Machine-learning estimates, not calculations

a body-centered tetragonal In(110)/tetragonal SnO2(110) junction was studied in ML-estimated r2SCAN+rVV10 (remark: this method failed a lab check: work of separation), where its work of separation per unit area equals 1.27 J/m^2.